Please note that all values here are machine-learned estimates of the indicated method's results, not actual calculations or measurements. Some random noise has been added.

The short answer is that the ML-estimated r2SCAN+rVV10 relaxed work of separation (impurity left on the energetically preferred surface) for Co(0001) on Ta-terminated tungsten carbide-structured TaN(10-11) with 3.8 F atoms per square nanometre between them (remark: this method has passed no lab check, and failed one on pairs that react) is about 2.1 J/m².
Within the ML-estimated r2SCAN+rVV10 approximation, the relaxed separation work for the Au(111)/YVO4(100) stack with 1.3e15 B atoms per square centimetre between the layers (remark: this method failed a lab check: a work of adhesion's change between two substrates) takes the value 1.5 J/m².
ML-estimated HSE06 hybrid DFT predicts the complex binding energy (> 0 is attractive) for neutral defects for a missing Al atom neighboring a Zn substitutional on Al in zinc-blende aluminum arsenide (F-43m) to be 0.6 eV.
The ML-estimated HSE06 hybrid DFT number for the pair binding energy (isolated defects minus complex) for neutral pair from neutral constituents of the complex formed by a substitutional Re atom and a Na interstitial defect in germanium is 1.2 eV.
If ML-estimated HSE06 hybrid DFT is used for the Zn-In pair (Zn_i–In_Al) in θ-aluminum oxide, the resulting pairing energy (energy cost of separating the pair) for neutral defects is 0.50 eV.
This section concerns a phosphorus atom occupying a germanium lattice site complexed with a cadmium atom occupying a germanium lattice site in zinc-blende Si0.5Ge0.5 (F-43m, ordered alloy phase), whose binding energy (positive if they attract) (between neutral defects) in ML-estimated HSE06 hybrid DFT is about 1.3 eV.
Entry for an interstitial sulfur atom next to antimony at the silicon position in zinc-blende SiGe (atomically ordered alloy): ML-estimated HSE06 hybrid DFT binding energy (positive if they attract) (between neutral defects) = 0.6 eV.
The short answer is that the ML-estimated r2SCAN+rVV10 relaxed work of separation (impurity left on the energetically preferred surface) for an overlayer of Cr(110) on NbO(110) with P at a dose of 5.3e14 cm^-2 at the buried interface (remark: this method has passed no lab check, and failed one on pairs that react) is 2.73 J/m².
What does ML-estimated r2SCAN meta-GGA give for the best-site segregation energy (interface minus semiconductor interior) of one Ta atom in an interstitial position at the interface between CoSi and Ge(001) (remark: an idealized interface)? -3.6 eV.
